Approximate values: calculated results with some random noise added.

The approximate r²SCAN number for the E_seg per defect of a Σ5(210) grain boundary in Cu with C in hole 1, in a 3-fold cell is about -1.24 eV.
With exchange and correlation described by approximate r²SCAN, the highest TS energy among impurity hops for migration of the Mg(W)–V(W) pair in W is about 0.25 eV.
Here the impurity-vacancy binding energy (positive for attraction) for migration of the Nb(Au)–V(Au) pair in Au is given by approximate r²SCAN as 0.12 eV.
For the pairing energy (neutral defects, positive means attraction) for the complex formed by substitutional Te and substitutional Ge in Si, the approximate HSE value is -0.2 eV.
Note on Br as an interstitial at the interface of Ge on Si(110) (1.59×10¹⁴ per cm²) (remark: another sort of site lies lower): partitioning energy (bulk Ge minus bulk Si) with approximate HSE is about -0.3 eV.
Approximate HSE metastable trap level E_t − E_v (-1/0) for the complex formed by the O self-interstitial and a Ge dopant on a La site in hexagonal La2O3 (P-3m1, no. 164): about 1.25 eV.
The trap level E_t − E_v (-3/-1) obtained with approximate r²SCAN for Li on Be's site next to a vacancy of O in wurtzite BeO (P63mc) (remark: Li_Be–v_O(-3) is lower with its parts further apart) is 8.09 eV.
Result for P4/nmm Ta2Se(001) on Fm-3m YN(100) (remark: this method failed a lab check: a barrier's change between two metals on one substrate), approximate r2SCAN+rVV10 with HSE06 band edges level, electron Schottky barrier: about 0.8 eV.
Note on Al on Ga's site next to Ca on Ga's site in beta-Ga2O3 (C2/m): pairing energy (Al(Ga) (q = 0) + Ca(Ga) (q = 0) ⇌ (Al(Ga)–Ca(Ga)) (q = 0), positive means attraction) with approximate r²SCAN is -0.07 eV.
